Estimated by a model fitted to DFT

According to ML-estimated r2SCAN, Pd migration by the interstitial mechanism in ZrO2 [P42/nmc] (tetragonal, charge 0) has a long-range migration barrier of 1.08 eV.